# Approximate values from a learned model

rhombohedral Hf₈BSb₂C₃S₂ in R3, neutral carbon vacancy (V_C), C-rich by ML-r2SCAN+rVV10 → formation energy 2.9 eV
triclinic Al₄Pt₃O₁₂ in P1, neutral platinum vacancy (V_Pt), Pt-rich by ML-DFT (r2SCAN) → formation energy 5.8 eV
CrPtW3Al in Amm2, neutral Pt vacancy, Pt-rich by ML-DFT (r2SCAN) → formation energy 3.3 eV
RuNbO5 in P-1, neutral O vacancy, O-rich by ML-DFT (r2SCAN) → formation energy 2.2 eV
monoclinic TiSnO₂ in P2₁, neutral oxygen vacancy (V_O), O-rich by ML-DFT (r2SCAN) → formation energy 5.1 eV
monoclinic Sc₃AuGe₃ in C2/m, neutral scandium vacancy (V_Sc), Sc-rich by ML-DFT (r2SCAN) → formation energy 2.7 eV
triclinic LiCuS in P-1, neutral sulfur vacancy (V_S), S-rich by ML-DFT (r2SCAN) → formation energy 3.2 eV
Sr11Zn2Si10 in C2/m, neutral Sr vacancy, Sr-rich by ML-DFT (r2SCAN) → formation energy 1.9 eV
monoclinic Bi₄MnSe₇ in Cm, neutral selenium vacancy (V_Se), Se-rich by ML-r2SCAN+rVV10 → formation energy 1.8 eV
hexagonal lead polonide in P6₃/mmc, neutral lead vacancy (V_Pb), Pb-rich by ML-DFT (r2SCAN) → formation energy 1.2 eV
monoclinic Li₂AlRhO₄ in C2/m, neutral oxygen vacancy (V_O), O-rich by ML-DFT (r2SCAN) → formation energy 4.0 eV
KLuZnS3 in Cmcm, neutral S vacancy, S-rich by ML-DFT (r2SCAN) → formation energy 3.4 eV
triclinic W₇(PO₄)₆ in P-1, neutral tungsten vacancy (V_W), W-rich by ML-r2SCAN+U → formation energy -0.1 eV
monoclinic Y(SH)₂I in P2₁/m, neutral yttrium vacancy (V_Y), Y-rich by ML-r2SCAN+rVV10 → formation energy 8.3 eV
orthorhombic Ta₃GaN in Cmcm, neutral nitrogen vacancy (V_N), N-rich by ML-DFT (r2SCAN) → formation energy 2.5 eV
rhombohedral Cu₄SnP₁₀ in R3m, neutral copper vacancy (V_Cu), Cu-rich by ML-DFT (r2SCAN) → formation energy 1.3 eV
cubic Ba₇Ge₈O₂₄ in Pm-3m, neutral oxygen vacancy (V_O), O-rich by ML-DFT (r2SCAN) → formation energy 0.2 eV
trigonal molybdenum hemicarbide in P-31m, neutral carbon vacancy (V_C), C-rich by ML-DFT (r2SCAN) → formation energy 0.8 eV
GeSiS3 in R-3, neutral Ge vacancy, Ge-rich by ML-r2SCAN+rVV10 → formation energy 1.4 eV
monoclinic TiGe₂Si in Pc, neutral titanium vacancy (V_Ti), Ti-rich by ML-DFT (r2SCAN) → formation energy 2.9 eV
monoclinic KCrZrS₄ in Pm, neutral sulfur vacancy (V_S), S-rich by ML-DFT (r2SCAN) → formation energy 3.1 eV
orthorhombic Cr₃GaN in Cmcm, neutral nitrogen vacancy (V_N), N-rich by ML-r2SCANh → formation energy 2.6 eV
orthorhombic Co₂NiB in Pnma, neutral nickel vacancy (V_Ni), Ni-rich by ML-DFT (r2SCAN) → formation energy 1.5 eV
tetragonal Fe₅Si₂N in I4/mcm, neutral iron vacancy (V_Fe), Fe-rich by ML-DFT (r2SCAN) → formation energy 0.5 eV